Machine-learning estimates, not calculations

Formula	Space group	Case	Method	Remark	Transition level above valence band (+6/+4) [eV]
monoclinic HfO2	P21/c	N on O's site next to N on O's site	estimated HSE06 hybrid DFT	shallow levels aren't counted	0.49